Estimates, from a fitted model

For each compound: ML-estimated compression modulus [gigapascals]; ML-estimated volume per atom [Å³]
Rb2Yb2Tl2Se5 = 29.0 30.5
Yb3ScO6 = 157 13.41
MnMo<sub>6</sub>O<sub>8</sub> = 190 11.67
Ti<sub>3</sub>Si<sub>0.67</sub>Ge<sub>0.33</sub>C<sub>2</sub> = 175 12.06
KOsO3 = 138 12.69
Cu<sub>5</sub>S<sub>8</sub> = 77 17.16
Sb<sub>6.2</sub>Mo<sub>3</sub>C<sub>0.8</sub> = 125 20.5
Cr<sub>2</sub>Ho = 89 17.55